Estimated by a model fitted to DFT

## monoclinic ZrO2 in P21/c, interstitial H next to interstitial Na
ML-predicted HSE06 results
E$_{b}$ for (H$_\text{i}$-Na$_\text{i}$) (q = +2) formed from H$_\text{i}$ (q = +1) + Na$_\text{i}$ (q = +1) (> 0 is attractive): -0.04 eV

## C in Fd-3m, Au on C's site next to Mg on C's site
surrogate HSE06 results
E$_{b}$ for neutral defects (> 0 is attractive): 6.73 eV

## ordered Hf$_{0.5}$Zr$_{0.5}$O$_{2}$ in Pc, H$_\text{i}$-In$_\text{Zr}$ associate, ordered alloy structure
estimated HSE06 results
E$_{b}$ for (In$_\text{Zr}$-H$_\text{i}$) (q = 0) formed from In$_\text{Zr}$ (q = -1) + H$_\text{i}$ (q = +1) (> 0 is attractive): 0.37 eV

## zinc-blende InP in F-43m, Na on In's site next to interstitial F
ML-HSE06 results
E$_{b}$ for E$_{F}$ at the VBM (> 0 is attractive): 1.09 eV

## monoclinic HfO2 in P21/c, N on O's site next to N on O's site
ML-estimated HSE06 results
E$_{b}$ for (N$_\text{O}$-N$_\text{O}$) (q = -2) formed from N$_\text{O}$ (q = -1) + N$_\text{O}$ (q = -1) (> 0 is attractive): -0.29 eV

## BN in F-43m, Be on B's site next to K on B's site
surrogate HSE06 results
E$_{b}$ for (Be$_\text{B}$-K$_\text{B}$) (q = -1) formed from Be$_\text{B}$ (q = -1) + K$_\text{B}$ (q = 0) (> 0 is attractive): 0.55 eV

## silicon-I, Mn$_\text{i}$-Va$_\text{Si}$ associate
ML-HSE06 results
E$_{b}$ for (Va$_\text{Si}$-Mn$_\text{i}$) (q = 0) formed from Va$_\text{Si}$ (q = -1) + Mn$_\text{i}$ (q = +1) (> 0 is attractive): 2.86 eV

## wurtzite aluminum nitride in P6$_{3}$mc, Va$_\text{N}$-Fe$_\text{Al}$ associate
ML-predicted HSE06 results
E$_{b}$ for E$_{F}$ at the VBM (> 0 is attractive): -0.09 eV